Calculated results with some random noise added

baddeleyite-type HfO2, Sr on Hf's site next to interstitial Cu | approximate HSE06 | association energy for Sr_Hf(-2) + Cu_i(+2) → Sr_Hf–Cu_i(0) 1.49 eV
Hf0.5Zr0.5O2 in hafnia's polar orthorhombic form, with Hf and Zr in alternate (001) planes, Sr occupying one Hf site with a single N atom replacing O as its nearest neighbour | approximate HSE06 | binding energy (Fermi level at mid-gap) -0.65 eV